formula, symmetry, case, theory, remark, result
Ba2 Mg1 Nb4 O22 Se4, #1, -, ML-HSE06 hybrid DFT, -, estimated energy gap 3.9 eV
a-Ge0.2As0.18Te0.15S0.47, -, -, ML-r2SCAN meta-GGA, a learned potential made the glass, static relative permittivity εr 10
Au1 C1 Pt2 Sr1, #99, -, ML-r2SCAN meta-GGA, -, electron-phonon resistivity at 300 K 18 uOhm cm
Cd1 F6 Sr2, #139, -, ML-r2SCAN meta-GGA, -, ε_inf 2.3
Al0.6875Ga0.3125As0.1875Sb0.8125/Al0.5Ga0.5As0.5625Sb0.4375 on InSb(001), -, -, ML-HSE06+SOC, this method failed a lab check, conduction band offset of Al0.5Ga0.5As0.5625Sb0.4375 with respect to Al0.6875Ga0.3125As0.1875Sb0.8125 -0.4 eV
As1 Mg1 P1 Sn1, #9, -, ML-r²SCANh, -, ε_inf 8
β-Al0.5Ga1.5O3/β-AlIn0.5Ga0.5O3 on β-Al0.25In0.25Ga1.5O3(−201), -, -, an ML model of a dielectric-dependent hybrid+SOC, this method failed a lab check, valence band offset of β-Al0.5Ga1.5O3 with respect to β-AlIn0.5Ga0.5O3 -0.2 eV
In2 N1, #190, "neutral vacant indium site, In-rich", ML-r2SCAN meta-GGA, -, defect formation energy 0.2 eV
B8 Ho2 Ru1 Th3 Y2, #4, -, ML-r2SCAN meta-GGA, -, B0 106 GPa
Ga2SrIr2, Immm, -, ML-r2SCAN meta-GGA, -, heat of formation -0.6 eV atom⁻¹
Al2 Pd3 Sr3, #62, -, ML-DFT (PBEsol), -, G 21 GPa
InPO4, I-4, -, ML-r²SCAN+rVV10, without LO-TO splitting, highest Γ-point phonon frequency 1120 cm⁻¹
Ta5CSb3, P63/mcm, "Ta migration by the vacancy mechanism, path: the easiest", ML-r²SCAN on a learned potential's paths, -, migration barrier 2.7 eV
Pd1 Pt1 W1, #44, -, ML-r2SCAN meta-GGA, -, estimated energy gap 0.0 eV
Zn(0001)/X1 oxyorthosilicate-type La2SiO5(100), -, -, ML-r²SCAN+rVV10, this method failed a lab check, reversible work per unit area to separate the interface into two free surfaces 0.8 J/m^2
a-Hf0.82B0.13Al0.05O1.91, -, -, ML-r2SCAN meta-GGA, a learned potential made the glass, static relative permittivity εr 17
Ac1 Cl1 O3 Ti1, #12, vacant chlorine site, ML-DD-RSH-CAM, further charges may be stable, E(0/-) - E_VBM 5.6 eV
Fe4 Hf1 Pt1, #216, -, ML-r2SCAN meta-GGA, -, estimated energy gap 0.0 eV
In0.125Al0.875As0.75P0.25/In0.5Al0.5As0.5Sb0.5 on InP(110), -, -, ML-HSE06+SOC, this method failed a lab check, valence band offset of In0.125Al0.875As0.75P0.25 with respect to In0.5Al0.5As0.5Sb0.5 -0.8 eV
Ti2Mn6Te12Mo, P-3, -, ML-r2SCAN meta-GGA, -, heat of formation -0.6 eV atom⁻¹
Be2 O8 Ti3 (1 0 0), #12, from the bulk band edges, ML-r2SCAN meta-GGA, -, IP 7.2 eV
Hf5 In4 Ta1, #123, -, ML-r2SCAN meta-GGA, -, estimated energy gap 0.0 eV
Li1 Mg5 O30 Ti12, #38, -, ML-r2SCAN meta-GGA, -, G 66 GPa
Cu1 F6 Ni1, #2, -, ML-r²SCAN+U and HSE06, -, static dielectric constant 7
Au3Cu on diamond(001), -, -, ML-r²SCAN with HSE06 band edges, this method failed a lab check, n-type Schottky barrier height 4.4 eV
Ca1 F6 Ni2, #162, -, ML-r²SCAN+U, -, effective mass of electrons 18 m_e
As2 Pt1 Rb1, #63, -, ML-r²SCAN+rVV10, -, estimated energy gap 0.0 eV
ordered Ge0.3125Si0.6875, #8, germanium-site phosphorus, ML-r²SCAN with HSE06 band edges, further charges may be stable, E(+/0) - E_VBM 1.0 eV
a-Hf0.53Sc0.27Si0.2O1.865, -, -, ML-r²SCAN+rVV10, a learned potential made the glass, E 127 GPa
As1 Ba4 Bi1 Br2, #10, -, ML-r²SCAN+rVV10, -, effective mass of a hole (m*h) 1.2 m_e
Cd0.25Mg0.75S/AlAs on GaAs(110), -, -, ML-HSE06+SOC, this method failed a lab check, conduction band offset of AlAs with respect to Cd0.25Mg0.75S 0.2 eV